Estimates, from a fitted model

For each compound: ML-estimated thermal conductivity λ [W m⁻¹ K⁻¹]; ML-estimated formation enthalpy per atom [eV atom⁻¹]; ML-estimated Debye temperature [kelvin]
LiY0.91Er0.09F4 (I41/a, #88) is 5.00 -4.06 420
Ni6TaMo (P-6m2, #187) is 25.0 -0.23 412
Ni2Ge is 22.0 -0.31 339
Ti2NdKO6 is 2.39 -3.33 550
PdCd3P4 is 4.52 -0.28 260
Gd2GeO4Te is 2.13 -2.78 310
Cu3NbS2.9Ni1.1 is 4.04 -0.55 310
PbIn5Li3S10 is 1.12 -0.92 263
Al0.37In0.63As is 6.0 -0.40 280
BiPdSCl2 (Cmcm, #63) is 0.96 -0.68 178
ZnTiNd2O6 is 2.53 -3.28 440
Pb2CsI5 is 0.313 -0.89 96.1
BaNaAs is 1.36 -0.99 228
Sr1.004Mn0.003Mg0.982In0.0009Fe0.0101C2O6 is 3.72 -2.41 492
In4S3 is 1.03 -0.52 225
Bi3S4 is 2.52 -0.30 185
CrOS is 7.3 -1.49 483
LuHW2O8 is 2.71 -2.49 318
ZnLiCl3 is 1.20 -1.69 224
Ag2GeSe0.75S2.25 is 0.211 -0.29 194
Y3Se4 is 3.37 -2.13 261
Ag2SiS3 is 0.274 -0.49 221
CdAlSiP3 is 8.4 -0.44 392
La1.9Pr0.1Zr2O7 is 1.78 -3.87 506
CoGa1.99Cr0.01O4 is 6.6 -2.02 554
Zr0.61CoTi0.39Sb is 12.1 -0.72 396
Rb3ICl4 is 0.64 -1.77 134
CdP is 2.34 -0.17 257
Ni10Ga2Dy is 17.0 -0.32 387
NaH5N2 is 3.15 -0.27 391
Ca2GeS4 is 2.40 -1.60 313
SnMgZr is 14.1 -0.50 343